A fitted model's guesses for materials that may not exist (not first-principles results):

[ML-r2SCAN+rVV10] a-C–H (59 at.% C and 41 at.% H, 2.252 g/cc) (remark: a learned potential made the glass): bond length (mean) = 1.481 Å
[ML-r2SCAN+rVV10] a-Ta0.87Nb0.13O2.5 (remark: a learned potential made the glass): bond length (mean) = 1.955 Å
[ML-r2SCAN+rVV10] a-As23Ga25Se52 (remark: a learned potential made the glass): bond length (mean) = 2.442 Å
[ML-r2SCAN+rVV10] a-Ge24Sb28Se28Te20 (remark: a learned potential made the glass): bond length (mean) = 2.673 Å
[ML-r2SCAN+rVV10] a-As27Ge18Se11Te44 (remark: a learned potential made the glass): bond length (mean) = 2.579 Å
[ML-r2SCAN+rVV10] a-Te0.38In0.38Zn0.24O1.57 (remark: a learned potential made the glass): bond length (mean) = 2.053 Å
[ML-r²SCAN] amorphous Ni46Co34Ge20 (remark: a learned potential made the glass): bond length (mean) = 2.510 Å
[ML-r2SCAN+rVV10] a-As21Ge44Se29Te6 (remark: a learned potential made the glass): bond length (mean) = 2.490 Å
[ML-r2SCAN+rVV10] a-Ti0.76Zr0.15W0.09O2.09 (remark: a learned potential made the glass): bond length (mean) = 1.968 Å
[ML-r2SCAN+rVV10] amorphous As4Se89Te7 (remark: a learned potential made the glass): bond length (mean) = 2.402 Å
[ML-r2SCAN+rVV10] a-SiCaZrOxNy (Si:Ca:Zr = 72:14:14, O:N = 92:8) (remark: a learned potential made the glass): bond length (mean) = 1.861 Å
[ML-r2SCAN+rVV10] a-Al0.48Hf0.31Zr0.21O1.76 (remark: a learned potential made the glass): bond length (mean) = 1.995 Å
[ML-r2SCAN+rVV10] amorphous Al82Hf9Sr9 oxide (remark: a learned potential made the glass): bond length (mean) = 1.945 Å
[ML-r2SCAN+rVV10] amorphous Sb38Te31S31 (remark: a learned potential made the glass): bond length (mean) = 2.695 Å
[ML-r²SCAN] Co77Ta9Ti7Y7 amorphous alloy (remark: a learned potential made the glass): bond length (mean) = 2.642 Å
[ML-r2SCAN+rVV10] a-MgBBaOxNy (Mg:B:Ba = 67:25:8, O:N = 56:44) (remark: a learned potential made the glass): bond length (mean) = 2.095 Å
[ML-r2SCAN+rVV10] a-Al55As45 (remark: a learned potential made the glass): bond length (mean) = 2.461 Å
[ML-r2SCAN+rVV10] a-Ge11In51Si38 (remark: a learned potential made the glass): bond length (mean) = 2.724 Å
[ML-r2SCAN+rVV10] amorphous As39Ga30Se31 (remark: a learned potential made the glass): bond length (mean) = 2.465 Å
[ML-r2SCAN+rVV10] a-Hf0.41Si0.37Y0.18Zr0.04O1.91 (remark: a learned potential made the glass): bond length (mean) = 2.020 Å
[ML-r2SCAN+rVV10] a-Zn0.61In0.16Ga0.14W0.09O1.33 (remark: a learned potential made the glass): bond length (mean) = 1.994 Å
[ML-r2SCAN+rVV10] a-HfSiAlOxNy (Hf:Si:Al = 50:45:5, O:N = 9:91) (remark: a learned potential made the glass): bond length (mean) = 2.001 Å
[ML-r2SCAN+rVV10] Ga55Ge32Sn13 amorphous alloy (remark: a learned potential made the glass): bond length (mean) = 2.620 Å
[ML-r2SCAN+rVV10] a-Ga23Ge33Te44 (remark: a learned potential made the glass): bond length (mean) = 2.630 Å
[ML-r2SCAN+rVV10] amorphous Ge17In6Sb6Se71 (remark: a learned potential made the glass): bond length (mean) = 2.472 Å
[ML-r2SCAN+rVV10] a-Sn0.42In0.41W0.17O1.965 (remark: a learned potential made the glass): bond length (mean) = 2.069 Å
[ML-r2SCAN+rVV10] a-S44Se50Si6 (remark: a learned potential made the glass): bond length (mean) = 2.223 Å
[ML-r2SCAN+rVV10] amorphous B80Ta11Al9 oxide (remark: a learned potential made the glass): bond length (mean) = 1.524 Å
[ML-r2SCAN+rVV10] amorphous As24Ag76 (remark: a learned potential made the glass): bond length (mean) = 2.780 Å
[ML-r2SCAN+rVV10] amorphous Ge31Sb23Si10Se36 (remark: a learned potential made the glass): bond length (mean) = 2.533 Å
[ML-r2SCAN+rVV10] a-Si0.66Ca0.18Zr0.16O1.82 (remark: a learned potential made the glass): bond length (mean) = 1.900 Å
[ML-r2SCAN+rVV10] a-Ag16Ge14Si26Te44 (remark: a learned potential made the glass): bond length (mean) = 2.661 Å